| Formula | Space group | Case | Theory | Ionization potential [eV] |
|---|---|---|---|---|
| Sn2SeS | Pmc21 | (010) surface, from the bulk band edges | ML-r²SCAN+rVV10 | 4.70 |